# A fitted model's guesses

[ML-r²SCAN+rVV10] hexagonal PtSb(101̄0) on top of tetragonal MnIr(101) (remark: this method failed a lab check): work of separation per unit area = 2.4 J/m2
[ML-r²SCAN+rVV10] face-centered cubic Al(111) on top of stannite-type Ag₂ZnSnS₄(103) (remark: this method failed a lab check): work of separation per unit area = 1.2 J/m2
[ML-r²SCAN+rVV10] orthorhombic Sr₂Ta₂O₇(010) on top of cubic BeS(110) (remark: this method failed a lab check): work of separation per unit area = 0.7 J/m2
[ML-r²SCAN+rVV10] body-centered cubic Ta(110) on top of rhombohedral MgPSe₃(0001) (remark: this method failed a lab check): work of separation per unit area = 3.0 J/m2
[ML-r²SCAN+rVV10] cubic SrF₂(111) on top of monoclinic Te₂O₅(001), fit 2 (remark: this method failed a lab check): work of separation per unit area = 0.5 J/m2
[ML-r²SCAN+rVV10] monoclinic SrBiO₃(011) on top of inverse perovskite K₃AuO(110) (remark: this method failed a lab check): work of separation per unit area = 1.2 J/m2
[ML-r²SCAN+rVV10] Fm-3m CoSi2(111) on P42/mnm TaO2(110) (remark: this method failed a lab check): work of separation per unit area = 1.6 J/m2
[ML-r²SCAN+rVV10] rhombohedral Ni₃Se₂(101̄1) on top of hexagonal Hf(0001) (remark: this method failed a lab check): work of separation per unit area = 3.2 J/m2
[ML-r²SCAN+rVV10] rhombohedral RbTmS₂(0001) on top of inverse perovskite Ti₃AlN(100) (remark: this method failed a lab check): work of separation per unit area = 0.3 J/m2
[ML-r²SCAN+rVV10] cubic GaP(110) on top of hexagonal SrCuAs(0001) (remark: this method failed a lab check): work of separation per unit area = 0.8 J/m2
[ML-r²SCAN+rVV10] tetragonal CaMoO₄(001) on top of tetragonal Si₃Ge(210) [diamond structure (310)] (remark: this method failed a lab check): work of separation per unit area = 1.0 J/m2
[ML-r²SCAN+rVV10] cubic LiBr(110) on top of monoclinic As₂Te₃(001) (remark: this method failed a lab check): work of separation per unit area = 0.2 J/m2
[ML-r²SCAN+rVV10] cubic SrPd₂(100) on top of tetragonal Ni₃P(110) (remark: this method failed a lab check): work of separation per unit area = 2.4 J/m2
[ML-r²SCAN+rVV10] P-6m2 InSe(0001) on I-42d AgAlTe2(101) (remark: this method failed a lab check): work of separation per unit area = 0.2 J/m2
[ML-r²SCAN+rVV10] Pm-3m YbPd(110) on P-1 In4Sn3O12(001) (remark: this method failed a lab check): work of separation per unit area = 2.9 J/m2
[ML-r²SCAN+rVV10] face-centered cubic Au(111) on top of cubic GaN(110) (remark: this method failed a lab check): work of separation per unit area = 1.4 J/m2
[ML-r²SCAN+rVV10] cubic TmMg(111) on top of orthorhombic Li₂PdO₂(001) (remark: this method failed a lab check): work of separation per unit area = 3.9 J/m2
[ML-r²SCAN+rVV10] cubic MgRh₂O₄(100) on top of ferroelectric orthorhombic HfO₂(110) (remark: this method failed a lab check): work of separation per unit area = 2.9 J/m2
[ML-r²SCAN+rVV10] I4/mmm Ba2ZrO4(110) on P4/mbm RbAlF4(100), fit 2 (remark: this method failed a lab check): work of separation per unit area = 0.9 J/m2
[ML-r²SCAN+rVV10] P42/mnm ZnSb2O6(100) on Fd-3m Si(111), fit 3 (remark: this method failed a lab check): work of separation per unit area = 3.3 J/m2
[ML-r²SCAN+rVV10] tetragonal NbP(101) on top of eulytine-type Bi₄Ge₃O₁₂(100), fit 2 (remark: this method failed a lab check): work of separation per unit area = 2.0 J/m2
[ML-r²SCAN+rVV10] tetragonal YB₄(100) on top of hexagonal Pt₂Si₃(0001) (remark: this method failed a lab check): work of separation per unit area = 2.9 J/m2
[ML-r²SCAN+rVV10] orthorhombic Si₂N₂O(100) on top of rhombohedral B(112̄0) (remark: this method failed a lab check): work of separation per unit area = 3.6 J/m2
[ML-r²SCAN+rVV10] tetragonal Pt₃Ge(101) on top of hexagonal Zr(0001) (remark: this method failed a lab check): work of separation per unit area = 4.9 J/m2